# Properties predicted by machine learning

formula	functional	remark	n-type SBH [eV]
1L PtSe2 contacted by Au(110)	ML-r2SCAN+rVV10 with HSE06 band edges	this method failed a lab check	0.79
1L GaSe contacted by TiS2	ML-r2SCAN+rVV10 with HSE06 band edges	this method failed a lab check	2.39
1L BiOBr contacted by Ni(111)	ML-r2SCAN+rVV10 with HSE06 band edges	this method failed a lab check	-0.49
1L GaTe contacted by As(01-12)	ML-r2SCAN+rVV10 with HSE06 band edges	this method failed a lab check	0.82